Surrogate-model predictions

According to surrogate r2SCAN+rVV10, trigonal Ag2F(10-10) on PbFCl-type NdOCl(001) (remark: this method failed a lab check: work of separation) has an interface separation energy of 0.8 J/m^2.
According to surrogate r2SCAN+rVV10, tetragonal TiGa3(101) on orthorhombic Pd3Te2(021) has an interface separation energy of 2.47 J/m^2.
At the surrogate r2SCAN+rVV10 level, cubic Cu3NbS4(110) on cubic Mg2Sn(110) shows an interface separation energy of 0.82 J/m^2.
According to surrogate r2SCAN+rVV10, P42/mnm IrO2(110) on Fm-3m MnS(100) (remark: this method failed a lab check: work of separation) has an interface separation energy of 1.35 J/m^2.
According to surrogate r2SCAN+rVV10, P21 Te2O5(001) on Pm-3m KMgF3(100) has an interface separation energy of 0.39 J/m^2.
At the surrogate r2SCAN+rVV10 level, Ag(111) on MoB2(10−14) (rhombohedral MoB2 structure) (remark: this method has passed no lab check, and failed one on pairs that react) shows a work of interfacial separation per unit area of 2.29 J/m^2.
At the surrogate r2SCAN+rVV10 level, tetragonal Mn2Au(110) on orthorhombic SrSn(001) shows an interface separation energy of 1.41 J/m^2.
According to surrogate r2SCAN+rVV10, fcc Al(111) on cubic LiZn(111) has an interface separation energy of 1.32 J/m^2.